Estimated by a model fitted to DFT

## AlN (P63mc), C migration by the interstitial mechanism, wurtzite, charge 0
estimated r2SCAN meta-GGA results
migration barrier: 1.73 eV

## fluorite-type calcium difluoride (Fm-3m, cubic), vacancy-assisted diffusion of substitutional strontium on calcium sites, doubly negative
ML-predicted r2SCAN meta-GGA results
migration barrier: 2.53 eV

## HfZrO4 (Pc), P migration by the interstitial mechanism, ordered ferroelectric, charge +1
estimated r2SCAN meta-GGA results
migration barrier: 1 eV

## monoclinic hafnium dioxide (P21/c, monoclinic), Cr_i migration, doubly positive
surrogate r2SCAN meta-GGA results
migration barrier: 2.89 eV

## θ-aluminium oxide (C2/m, monoclinic), Nb_i migration, triply positive
ML-r2SCAN meta-GGA results
migration barrier: 1.65 eV

## cadmium(II) telluride (CdTe), Cr_i migration, singly positive
ML-r2SCAN meta-GGA results
migration barrier: 0.45 eV

## monoclinic zirconium oxide (P21/c, monoclinic), Co_i migration, net charge 0
ML-r2SCAN meta-GGA results
migration barrier: 2.05 eV

## ZnO (P63mc), I migration by the vacancy mechanism, wurtzite, on O's site, paired with a vacancy of O, charge +1
ML-predicted r2SCAN meta-GGA results
migration barrier: 2.63 eV